Machine-learning estimates, not calculations

PaAs2(001) deposited on LiZn(100) | ML-predicted r²SCAN+rVV10 | interface separation energy: 1.3 J/m^2
P6/mmm SrPd5(10-10) on Cmcm Ca3VN3(001) | ML-predicted r²SCAN+rVV10 (remark: this method failed a lab check: work of separation) | interface separation energy: 2.8 J/m^2
Na(100) deposited on Pd13Te3(100) | ML-predicted r²SCAN+rVV10 | interface separation energy: 1.7 J/m^2
NiTe2(0001) deposited on Pd2Si(10-10) | ML-predicted r²SCAN+rVV10 | interface separation energy: 1.6 J/m^2
I-42d SiO2(001) on I4/mmm Ca4Sb2O(001) | ML-predicted r²SCAN+rVV10 | interface separation energy: 2.1 J/m^2
CuZn(110) on ZnWO4(010) (wolframite structure) | ML-predicted r²SCAN+rVV10 (remark: this method failed a lab check: a work of adhesion's change between two substrates) | work of interfacial separation per unit area: 0.7 J/m^2
Be(0001) deposited on Zn2SnO4(011) [spinel (111)] | ML-predicted r²SCAN+rVV10 (remark: this method failed a lab check: work of separation) | interface separation energy: 3.1 J/m^2
Cu2CdGeTe4(001) deposited on CuInTe2(001) | ML-predicted r²SCAN+rVV10 | interface separation energy: 0.6 J/m^2
I41/a CaZnF4(112) on P21/c LaVO4(001) | ML-predicted r²SCAN+rVV10 | interface separation energy: 1.2 J/m^2
LiTa3O8(110) deposited on Ba5Nb4O15(0001) | ML-predicted r²SCAN+rVV10 | interface separation energy: 0.5 J/m^2
cubic La(100) deposited on AlGaN2(010) [wurtzite (10-10)] | ML-predicted r²SCAN+rVV10 (remark: this method failed a lab check: work of separation) | interface separation energy: 2.5 J/m^2
R-3 YI3(0001) on Cmc21 Ag2GeS3(010) | ML-predicted r²SCAN+rVV10 | interface separation energy: 0.2 J/m^2